Surrogate-model predictions

1. diamond cubic Si, Se_Si-Cr_i pair: ML-predicted HSE06 binding energy (positive if they attract) (Fermi level at the conduction band's bottom) 0.98 eV
2. ZnSe (space group F-43m), +2 state of Se-site S with an adjacent Se vacancy, zinc-blende: surrogate r2SCAN migration barrier 1.51 eV
3. monoclinic HfO2, In replacing a Hf atom next to an Y_Hf substitution: estimated HSE06 reaction energy gain for In_Hf(0) + Y_Hf(0) → In_Hf–Y_Hf(0) 1.06 eV
4. wurtzite GaN (space group P63mc), first-neighbour pair formed by the F interstitial and one C atom in place of a host Ga atom: surrogate HSE06 pair binding energy at total charge +2 1.43 eV
5. quartz (SiO2) (space group P3221), substitutional C on the Si sublattice next to Ca replacing a Si atom: ML-estimated HSE06 (remark: shallow levels aren't counted) -1/-2 charge-state transition energy above the VBM 3.45 eV
6. InGaZnO4 (space group P2/m), Si on the Ga site beside a Re_Zn substitution, an ordered alloy: ML-estimated HSE06 binding energy (attraction positive) for Re_Zn(+4) + Si_Ga(+1) → Re_Zn–Si_Ga(+5) -1.21 eV
7. GaAs (space group F-43m), O_As + V_As complex with charge -2, zinc-blende: ML-estimated r2SCAN diffusion barrier 2.64 eV
8. CuAu-I ordered InGaAs2, nearest-neighbor pair of Sr in place of one In atom and Cd replacing an In atom, an ordered alloy: ML-predicted HSE06 (remark: shallow levels aren't counted) energy of the -1/-2 transition above the valence band top 0.24 eV
9. Ge-I, P replacing a Ge atom next to S in place of one Ge atom: ML-predicted HSE06 energy lowering upon pairing, P_Ge(+1) + S_Ge(0) + 2 e⁻ → P_Ge–S_Ge(-1) 0.94 eV
10. hafnon, HfSiO4, Sn on the Hf site next to a Fe atom at an interstitial site: surrogate HSE06 association energy for Sn_Hf(0) + Fe_i(+1) → Sn_Hf–Fe_i(+1) 0.31 eV
11. SnO2 (space group P42/mnm), Cr interstitial, q = +4, rutile: ML-r2SCAN hopping barrier for long-range diffusion 1.21 eV
12. wurtzite AlN, nearest-neighbour pair of an empty Al lattice site and Li at a site normally held by Al: ML-estimated HSE06 (remark: shallow levels aren't counted) E(+1/0) − E_VBM 1.09 eV
13. CaF2, Cr on interstitial sites in the +3 charge state, fluorite-type: ML-r2SCAN activation energy for migration 2.4 eV
14. wurtzite ZnO, substitutional Li on the Zn sublattice paired with substitutional Mn on the Zn sublattice: ML-HSE06 binding energy when E_F lies at the conduction band's bottom 0.04 eV
15. 4H-SiC, Bi at a C site next to Mg at a Si site: surrogate HSE06 association energy for Bi_C(+1) + Mg_Si(0) → Bi_C–Mg_Si(+1) 2.29 eV
16. GaP, +3 state of vacancy-assisted F on P sites (with V_P), zinc-blende: estimated r2SCAN rate-limiting migration barrier 2.47 eV
17. ceria (CeO2) (space group Fm-3m), Lu on Ce's site next to Ti on Ce's site: surrogate HSE06 stabilization energy of the pair in Lu_Ce(-1) + Ti_Ce(-1) → Lu_Ce–Ti_Ce(-2) 0.12 eV
18. monoclinic ZrO2, mobile interstitial Ge in charge state +2: estimated r2SCAN energy barrier for diffusion (excluding formation) 2.9 eV
19. Hf0.5Zr0.5O2 in hafnia's polar orthorhombic form, with Hf and Zr in alternate (001) planes, Sr on the Zr sublattice immediately neighbouring In at a site normally held by Zr: ML-estimated HSE06 (remark: shallow levels aren't counted) -1/-3 thermodynamic level (from VBM) 1.54 eV
20. CdTe, interstitial N atoms, q = 0, zinc-blende: surrogate HSE06 migration barrier 0.92 eV
21. cuprite Cu2O, Ag replacing a Cu atom paired with As at a Cu site: estimated HSE06 (remark: shallow levels aren't counted) energy of the +1/0 transition above the valence band top 1.09 eV
22. bulk hexagonal BN, B on N's site next to Sb on B's site: estimated HSE06 binding energy (positive if they attract) (B_N(-2) + Sb_B(0) → B_N–Sb_B(-2)) 2.52 eV
23. cubic Sc2O3, Fe on Sc's site next to La on Sc's site: ML-predicted HSE06 (remark: shallow levels aren't counted) -2/-3 ionization level above the VBM 5.62 eV
24. zinc-blende indium monophosphide, vanadium diffusing interstitially, q = +1: surrogate hybrid DFT (HSE06) migration barrier 1.03 eV
25. cubic BAs, extra Ni atom between lattice sites with a single Al atom replacing B as its nearest neighbour: ML-HSE06 binding energy for Al_B(0) + Ni_i(0) → Al_B–Ni_i(0) 0.07 eV
26. SiGe, ordered as zinc blende (the real alloy is random), single P atom replacing Si adjacent to a single B atom replacing Si: ML-estimated HSE06 binding energy, neutral complex from neutral partners 1.38 eV
27. C (space group Fd-3m), interstitial N as a nearest neighbour of Si at a site normally held by C: ML-estimated HSE06 (remark: shallow levels aren't counted) 0/-1 thermodynamic level (from VBM) 3.1 eV
28. β-Ga2O3 (space group C2/m), Be-on-Ga substitution adjacent to the Mo-on-Ga substitution: surrogate HSE06 (remark: shallow levels aren't counted) ε(0/-1) − E_V 3.6 eV
29. LaAlO3 (space group R-3c), diffusing I interstitials in the -1 charge state, rhombohedral: estimated HSE06 migration barrier 1.24 eV
30. α-Al2O3, nearest-neighbor pair of interstitial Cu and an extra, interstitial C atom: surrogate HSE06 pair binding energy (C_i(+1) + Cu_i(+1) → C_i–Cu_i(+2)) 0.29 eV
31. TiO2, interstitial Cu with charge +3, anatase: ML-predicted r2SCAN rate-limiting migration barrier 1.13 eV
32. 2H-WSe2 (space group P63/mmc), single Mo atom replacing W paired with the Ba-on-W substitution at nearest-neighbour distance: surrogate HSE06 (remark: shallow levels aren't counted) ε(0/-1) − E_V 0.59 eV